| Formula | Space group | Method | Imaginary part of the dielectric function at 633 nm |
|---|---|---|---|
| orthorhombic Pt₃In₂Sn | Cmcm | ML-r2SCAN | 11.8 |
| trigonal Y₂VPd₃Si₂ | P3m1 | ML-r2SCAN | 16.5 |